# Values estimated by a neural network for known or invented materials

We ran ML-DFT-r2SCAN on CaAl7 in Fm-3m, #225 and found that its bulk modulus B is 73 GPa.